Neural-network predictions.

orthorhombic Rb4AuCl3 (#65) by ML-r2SCAN+rVV10 => electron band mass 0.8 m_0
NaH(100) with a LiF(100) overlayer, coincidence cell 2 by ML-r2SCAN+rVV10 with HSE06 band edges => VBO (LiF − NaH) -4.5 eV
cubic TiZnPtGa (#216) by ML-r²SCAN => bulk elastic modulus 161 GPa
orthorhombic VFe2Ir(011) (#63) by ML-r2SCAN+rVV10 => workfunction 4.4 eV
tetragonal Bi2ZnMnO6 (#99) by ML-r2SCAN+U+rVV10 => mh* 1.5 m_0
tetragonal InVBr2F (#123) by ML-r2SCAN+U => electron band mass 0.4 m_0
tetragonal VCr5Si2(100) (#115) by ML-r²SCAN => adsorption energy E_ads of F at the r2SCAN level -2.1 eV
TiO2 (I41/amd), Co on Ti's site, in the growth that favours it most by ML-r2SCAN with HSE06 band edges (remark: further charges may be stable) => E_form (EF at midgap) 1.2 eV
diamond(111) covered by Au3Zn by ML-r2SCAN with HSE06 band edges (remark: this method failed a lab check) => Ec − EF at the interface 4.2 eV
amorphous Zn0.69N0.31 by ML-r²SCAN (remark: a learned potential made the glass) => mass density (ρ) 5.5 g/cm³
tetragonal NiPd3Cu2 (#123) by ML-r²SCAN => bare plasma frequency ωpl 5.6 eV
amorphous Hf0.81Ti0.19Ox by ML-r2SCAN with HSE06's shift (remark: a learned potential made the glass; this method failed a lab check) => predicted optical band gap (Tauc) 4.3 eV
orthorhombic TcOCl2 (#71) by ML-HSE => predicted band-gap energy 1.1 eV
Hf3Al3C5(0001)/Si2CN4(100) interface by ML-r2SCAN+rVV10 (remark: this method failed a lab check) => W_sep 2.2 J/m2
monoclinic NaTlFe2F8 (#12) by ML-r2SCAN+U+rVV10 => predicted band-gap energy 3.1 eV
BP(110) covered by Zr3Si2 by ML-r2SCAN with HSE06 band edges (remark: this method failed a lab check) => Ec − EF at the interface 1.3 eV
Sc2Si2O7/InAlAs2 by ML-r2SCAN with hybrid band edges (remark: a learned potential made the glass; this method failed a lab check) => CBO (Sc2Si2O7 − InAlAs2) 2.5 eV
SrInGeF (P4/nmm) by ML-r2SCAN+rVV10 => bulk elastic modulus 52 GPa
AuZn on amorphous SiO2 by ML-r²SCAN (remark: a learned potential made the glass) => unrelaxed work of separation 0.2 J/m2
ZrTe3 on InP(001) by ML-r²SCAN => interfacial energy γ 0.4 J/m2
Y4MnSe4S4 (F-43m) by ML-r²SCAN (remark: without LO-TO splitting) => ω_max(Γ) 312 cm-1
a-Si$_{0.83}$Al$_{0.14}$Ca$_{0.03}$O$_{0.09}$N$_{1.21}$ by ML-r2SCAN+rVV10 (remark: a learned potential made the glass) => mass density (ρ) 3.0 g/cm³
Hg0.1875Zn0.8125S0.9375Se0.0625/In0.5Al0.5As0.25P0.75 on ZnSe(001) by ML-HSE06+SOC (remark: this method failed a lab check) => VBO (Hg0.1875Zn0.8125S0.9375Se0.0625 − In0.5Al0.5As0.25P0.75) -0.6 eV
tetragonal TiVAsF14 (#110) by ML-r2SCAN+rVV10 => electron band mass 18 m_0